Surrogate-model predictions

cubic rhodium (100) grown on orthorhombic ruthenium diphosphide (101)
functional: estimated r2SCAN+rVV10
remark: this method failed a lab check: work of separation
work of separation per unit area: 4.18 J/m2

cubic YNi2 (110) grown on tetragonal niobium arsenide (001)
functional: estimated r2SCAN+rVV10
work of separation per unit area: 4.32 J/m2

R-3m LiPb(11-20) on P2/c MgWO4(110)
functional: estimated r2SCAN+rVV10
remark: this method failed a lab check: work of separation
work of separation per unit area: 0.75 J/m2

orthorhombic Ru5Si3 (100) grown on orthorhombic dicalcium stannide (001)
functional: estimated r2SCAN+rVV10
remark: this method failed a lab check: work of separation
work of separation per unit area: 2.55 J/m2

tungsten (100) (Im-3m) grown on cubic ytterbium (100)
functional: estimated r2SCAN+rVV10
work of separation per unit area: 2.48 J/m2

Im-3m W(110) on P63/mmc Pt2Si3(0001)
functional: estimated r2SCAN+rVV10
work of separation per unit area: 3.97 J/m2

cubic TiRu (110) grown on monoclinic Ir4Si5 (001)
functional: estimated r2SCAN+rVV10
work of separation per unit area: 3.97 J/m2

orthorhombic Nb2B3 (010) grown on orthorhombic lanthanum gallate (001)
functional: estimated r2SCAN+rVV10
remark: this method failed a lab check: work of separation
work of separation per unit area: 2.85 J/m2

Fm-3m CoSi2(110) on Cmcm ZrGe2(001)
functional: estimated r2SCAN+rVV10
work of separation per unit area: 2.52 J/m2

molybdenum (110) on magnesium fluoride (100) (rutile type)
functional: estimated r2SCAN+rVV10
remark: this method failed a lab check: a work of adhesion's change between two substrates
interface separation energy: 0.62 J/m2

rhombohedral LiPb (10-11) grown on cubic ScRh3 (100)
functional: estimated r2SCAN+rVV10
work of separation per unit area: 2.73 J/m2

Cmcm ZrSi2(010) on P4/mmm CoPt(001)
functional: estimated r2SCAN+rVV10
work of separation per unit area: 6.41 J/m2

cubic silver (111) grown on cubic rubidium bromide (100)
functional: estimated r2SCAN+rVV10
remark: this method failed a lab check: work of separation
work of separation per unit area: 0.35 J/m2

tantalum nitride (10-11) (P-62m) grown on tetragonal cobalt distannide (100)
functional: estimated r2SCAN+rVV10
work of separation per unit area: 1.68 J/m2

cubic SrPd2 (111) grown on tetragonal dititanium nitride (110)
functional: estimated r2SCAN+rVV10
work of separation per unit area: 2.56 J/m2

Fd-3m Si(111) on P-6c2 BaTiSi3O9(0001)
functional: estimated r2SCAN+rVV10
work of separation per unit area: 2.39 J/m2